A tellurium-on-tin antisite defect in SnAu2TeS2 (space group Imm2, No. 44) (in the growth environment that most promotes this defect) was studied in ML-r²SCAN+rVV10 with HSE06 band edges (remark: further charges may be stable), where its ΔHf (EF = E_VBM + Eg/2) equals 1.08 eV.
Within ML-r²SCAN with HSE06 band edges, arsenic incorporated on the silicon sublattice in Os2Si3 (space group Pbcn, No. 60) (in the growth environment that most promotes this defect) (remark: further charges may be stable) is found to have a ΔHf (EF = E_VBM + Eg/2) of 0.51 eV.
Indium incorporated on the cadmium sublattice in Cd3TeS2 (space group Fdd2, No. 43) (in the growth environment that most promotes this defect) was studied in ML-r²SCAN+rVV10 with HSE06 band edges (remark: further charges may be stable), where its ΔHf (EF = E_VBM + Eg/2) equals -0.36 eV.
Sm on Hg's site in Cu2HgGeSeS3 (space group Cm) (in the growth that favours it most) was studied in ML-r²SCAN with HSE06 band edges (remark: further charges may be stable), where its ΔHf (EF = E_VBM + Eg/2) equals 1.22 eV.
Interstitial F in GeO2 (space group P3221) was studied in an ML model of the study of a defect (r²SCAN, against HSE06's band edges) (remark: further charges may be stable), where its mid-gap defect formation energy in the most favourable chemical-potential limit equals 2.19 eV.
Within an ML model of the study of a defect (r²SCAN, against HSE06's band edges), V on Al's site in Al2Se3 (space group P61) (remark: further charges may be stable) is found to have a mid-gap defect formation energy in the most favourable chemical-potential limit of 0.60 eV.
Within ML-r²SCAN+rVV10 with HSE06 band edges, fluorine incorporated on the sulfur sublattice in SrS3 (space group Aea2, No. 41) (in the growth environment that most promotes this defect) (remark: further charges may be stable) is found to have a ΔHf (EF = E_VBM + Eg/2) of 0.13 eV.
Ba vacancy in BaGe2P2 (space group P42mc) (in the growth that favours it most) was studied in ML-r²SCAN with HSE06 band edges (remark: further charges may be stable), where its ΔHf (EF = E_VBM + Eg/2) equals 0.79 eV.
Cu on In's site in InAl3P4 (space group P-43m) was studied in an ML model of the study of a defect (r²SCAN, against HSE06's band edges) (remark: further charges may be stable), where its mid-gap defect formation energy in the most favourable chemical-potential limit equals 1.49 eV.
Within ML-r²SCAN with HSE06 band edges, magnesium incorporated on the lanthanum sublattice in CuLa3SiS7 (space group P63, No. 173) (in the growth environment that most promotes this defect) (remark: further charges may be stable) is found to have a ΔHf (EF = E_VBM + Eg/2) of 0.90 eV.
Phosphorus incorporated on the sulfur sublattice in TiS2 (space group R-3m, No. 166) (in the growth environment that most promotes this defect) was studied in ML-r²SCAN+rVV10 with HSE06 band edges (remark: further charges may be stable), where its ΔHf (EF = E_VBM + Eg/2) equals 1.66 eV.
A phosphorus interstitial in AgNa2PS4 (space group Pmn21, No. 31) (in the growth environment that most promotes this defect) was studied in ML-r²SCAN+rVV10 with HSE06 band edges (remark: further charges may be stable), where its ΔHf (EF = E_VBM + Eg/2) equals 2.77 eV.
A cesium-on-copper antisite defect in Cu2VNa4CsS10 (space group I4/mmm, No. 139) (in the growth environment that most promotes this defect) was studied in ML-r²SCAN with HSE06 band edges (remark: further charges may be stable), where its ΔHf (EF = E_VBM + Eg/2) equals 2.49 eV.
Within ML-r²SCAN+rVV10 with HSE06 band edges, Sc on Te's site in ZnTe (space group P63mc) (in the growth that favours it most) (remark: further charges may be stable) is found to have a ΔHf (EF = E_VBM + Eg/2) of 3.20 eV.
Lithium incorporated on the magnesium sublattice in MgRhF5 (space group P21, No. 4) was studied in an ML model of the study of a defect (r²SCAN+rVV10, against HSE06's band edges) (remark: further charges may be stable), where its mid-gap defect formation energy in the most favourable chemical-potential limit equals -0.04 eV.
Within an ML model of the study of a defect (r²SCAN, against HSE06's band edges), hydrogen at an interstitial site in MgCa4O5 (space group R-3m, No. 166) (remark: further charges may be stable) is found to have a mid-gap defect formation energy in the most favourable chemical-potential limit of 1.42 eV.
Within an ML model of the study of a defect (r²SCAN, against HSE06's band edges), rhodium at an interstitial site in IrY3O6 (space group R-3, No. 148) (remark: further charges may be stable) is found to have a mid-gap defect formation energy in the most favourable chemical-potential limit of 4.00 eV.
A cesium interstitial in NaCsTe (space group Pnma, No. 62) (in the growth environment that most promotes this defect) was studied in ML-r²SCAN+rVV10 with HSE06 band edges (remark: further charges may be stable), where its ΔHf (EF = E_VBM + Eg/2) equals 0.90 eV.
Within an ML model of the study of a defect (r²SCAN, against HSE06's band edges), a nitrogen interstitial in ReSi17N24 (space group Pm, No. 6) (remark: further charges may be stable) is found to have a mid-gap defect formation energy in the most favourable chemical-potential limit of 4.28 eV.
Within ML-r²SCAN with HSE06 band edges, magnesium incorporated on the sodium sublattice in NaB3O5 (space group Pna21, No. 33) (in the growth environment that most promotes this defect) (remark: further charges may be stable) is found to have a ΔHf (EF = E_VBM + Eg/2) of 0.70 eV.
Within ML-r²SCAN with HSE06 band edges, Ag vacancy in AgBiTe2 (space group R-3m) (in the growth that favours it most) (remark: further charges may be stable) is found to have a ΔHf (EF = E_VBM + Eg/2) of -0.19 eV.
Within an ML model of the study of a defect (r²SCAN, against HSE06's band edges), hydrogen at an interstitial site in Ca3MgO4 (space group Pm-3m, No. 221) (remark: further charges may be stable) is found to have a mid-gap defect formation energy in the most favourable chemical-potential limit of 1.37 eV.
Within ML-r²SCAN with HSE06 band edges, magnesium incorporated on the germanium sublattice in ordered Ge0.25Si0.75 (space group P-4m2, No. 115) (in the growth environment that most promotes this defect) (remark: further charges may be stable) is found to have a ΔHf (EF = E_VBM + Eg/2) of 2.55 eV.
Within ML-r²SCAN with HSE06 band edges, interstitial P in AgPS2 (space group C2/c) (in the growth that favours it most) (remark: further charges may be stable) is found to have a ΔHf (EF = E_VBM + Eg/2) of 2.08 eV.
Sb on Te's site in Ag2Al2Te3Se (space group C2) (in the growth that favours it most) was studied in ML-r²SCAN+rVV10 with HSE06 band edges (remark: further charges may be stable), where its ΔHf (EF = E_VBM + Eg/2) equals 0.83 eV.
Within ML-r²SCAN with HSE06 band edges, P vacancy in IrPSe (space group P213) (in the growth that favours it most) (remark: further charges may be stable) is found to have a ΔHf (EF = E_VBM + Eg/2) of 2.96 eV.
Within ML-r²SCAN with HSE06 band edges, a germanium interstitial in Zn4GeO6 (space group P3, No. 143) (in the growth environment that most promotes this defect) (remark: further charges may be stable) is found to have a ΔHf (EF = E_VBM + Eg/2) of 1.06 eV.
Within an ML model of the study of a defect (r²SCAN+rVV10, against HSE06's band edges), interstitial As in PbSnTe2 (space group P4/mmm) (remark: further charges may be stable) is found to have a mid-gap defect formation energy in the most favourable chemical-potential limit of 1.67 eV.
Interstitial H in MgGaON (space group Pca21) was studied in an ML model of the study of a defect (r²SCAN, against HSE06's band edges) (remark: further charges may be stable), where its mid-gap defect formation energy in the most favourable chemical-potential limit equals 1.05 eV.
Within ML-r²SCAN with HSE06 band edges, phosphorus incorporated on the sulfur sublattice in ZnCu2GeS4 (space group I-42m, No. 121) (in the growth environment that most promotes this defect) (remark: further charges may be stable) is found to have a ΔHf (EF = E_VBM + Eg/2) of 1.03 eV.
A hydrogen interstitial in C4H4O5N (space group P-1, No. 2) (in the growth environment that most promotes this defect) was studied in ML-r²SCAN with HSE06 band edges (remark: further charges may be stable), where its ΔHf (EF = E_VBM + Eg/2) equals 0.99 eV.
Within ML-r²SCAN+rVV10 with HSE06 band edges, aluminum incorporated on the magnesium sublattice in MgGeSb2 (space group I-42d, No. 122) (in the growth environment that most promotes this defect) (remark: further charges may be stable) is found to have a ΔHf (EF = E_VBM + Eg/2) of 0.52 eV.